Estimates, from a fitted model

Table. ML-estimated formation enthalpy [eV/at.].
yttrium ytterbium hydride (Y0.4Yb0.6H1.92) is -0.73
TiV5 is -0.03
calcium niobium telluride (Ca2Nb2Te7) is -0.9
ScCl2.25Br0.75 (space group R-3) is -2.3
BaRhI5 is -1.0
PrSn is -0.9
bismuth selenide chloride is -0.67
Tl3CsSe8O21 is -0.9